Surrogate-model predictions

Q: What does estimated r2SCAN+rVV10 give for perovskite SrBiO₃(011) grown on loellingite FeAs₂(001)?
A: The work of separation is 1.59 J/m².

Task: estimate the estimated r2SCAN+rVV10 result for cubic HfC(100) grown on tetragonal MnF₂(100) (remark: this method failed a lab check: work of separation).
Answer: work of separation 1.34 J/m²

Q: What does estimated r2SCAN+rVV10 give for bcc W(110) grown on orthorhombic Si₂N₂O(010) (remark: this method failed a lab check: work of separation)?
A: The work of separation is 2.62 J/m².

Task: estimate the estimated r2SCAN+rVV10 result for P4/nmm CuMnAs(100) on Fm-3m Ag(110).
Answer: work of separation 1.89 J/m²